Estimates, from a fitted model

# ML-estimated shear modulus [GPa]; ML-estimated formation enthalpy per atom [eV/atom]; ML-estimated heat conductivity [W/m·K]
Al2SrY2O7 | 110, -3.65, 4.0
Hf0.93Zr0.07Si2 | 100, -0.63, 22
La4Mg7Ge5.7Si0.3 | 43, -0.64, 1.9
Zr2.44Ni2Sn0.56 | 52, -0.58, 12
Zr0.942Bi0.058O1.971 (P4_2/nmc, tetragonal) | 74, -3.66, 4.3
CdSi2 | 33, 0.10, 18
Ga5Ge3 (I4/mcm, tetragonal) | 30, -0.03, 26
Zn2Fe3YO8 | 68, -2.16, 4.9
SiTe0.1Se1.9 | 7.3, -0.55, 2.5
Sb2S | 20, -0.18, 1.4
Al2BaDy2O7 | 100, -3.66, 2.9
MoCo | 90, -0.03, 34
Al4Si3 | 44, -0.04, 8
TaSiB | 160, -0.61, 27
Ba0.92Ni4Sb7.99Sn4.01 | 43, -0.31, 15
TaSeYb | 46, -1.16, 3.9
Nb3V2Ni6Mo5 | 90, -0.17, 18
ZnSb2 | 24, -0.12, 4.0
Ba0.75TiHg0.25O3 | 62, -3.14, 1.9
BiNbScDyO7 | 62, -3.00, 1.1
magnesium zirconate | 90, -3.52, 7.3
Ti2SiC | 120, -0.85, 38
Si0.9975B0.0025 (Fd-3m, cubic) | 65, -0.06, 100
MoF | 28, -1.10, 14